| compound | symmetry | case | method | remark | result |
|---|---|---|---|---|---|
| AgGe2O6 | P-1 | (011) surface | ML-DFT-r2SCAN | - | E$_{surf}$ 0.54 J m⁻² |
| Zr$_{0.42}$La$_{0.39}$Ge$_{0.19}$O$_{1.8}$ glass | - | - | ML-r2SCAN+rVV10 | a learned potential made the glass | formation energy per atom -3.37 eV/atom |
| monolayer MoSe2 on PtTe2 | - | - | ML-r2SCAN+rVV10 | - | work per unit area to rigidly separate the interface 0.28 J m⁻² |
| RbBePO4 | Pna21 | - | ML-DFT-HSE06 | - | predicted energy gap 7.06 eV |
| Te$_{0.47}$Se$_{0.29}$Si$_{0.18}$Ge$_{0.06}$ glass | - | - | ML-r2SCAN+D3 | a learned potential made the glass | formation energy per atom -0.10 eV/atom |
| In$_{0.3125}$Al$_{0.6875}$P/Al$_{0.75}$Ga$_{0.25}$P interface on a (001) GaAs substrate | - | - | ML-HSE06 + SOC | this method failed a lab check | conduction band offset ΔE$_c$ (positive if lower in In$_{0.3125}$Al$_{0.6875}$P) -0.18 eV |
| Ge$_{0.37}$S$_{0.26}$Te$_{0.26}$As$_{0.11}$ glass | - | - | an ML model of a learned potential | - | mass density (ρ) 4.40 g/cm3 |
| film of barium hexafluorostannate (10$\bar{1}$0) (R$\bar{3}$) on tin monoxide (001) (P4/nmm) | - | - | ML-r2SCAN+rVV10 with HSE06 band edges | - | valence band offset ΔE$_v$ (positive if lower in SnO) -6.78 eV |
| two-layer ZrNbTe$_4$ slab | - | - | ML-r2SCAN+rVV10 | this method failed a lab check | separation energy per unit area 0.364 J m⁻² |
| amorphous Si32Te33Se35 | - | - | ML-r2SCAN+rVV10 | a learned potential made the glass | Young's modulus of elasticity 14.0 GPa |
| zinc boron hafnium oxynitride glass (B/(Zn+B+Hf) = 0.28, Hf/(Zn+B+Hf) = 0.16, N/(N+O) = 0.41) | - | - | ML-DFT-r2SCAN | a learned potential made the glass | ε(0) 13.2 |
| La$_2$Cu$_2$Hf | No. 65 | - | ML-DFT-r2SCAN | - | Drude plasma frequency 3.68 eV |